# Neural-network predictions for known or invented materials (not simulated directly)

monolayer SnO on TaC(100) / ML-r²SCAN+rVV10 / unrelaxed work of adhesion: 0.74 J/m2
Bi₂Se₃ monolayer in contact with ZrSiTe / ML-r²SCAN+rVV10 / unrelaxed work of adhesion: 0.26 J/m2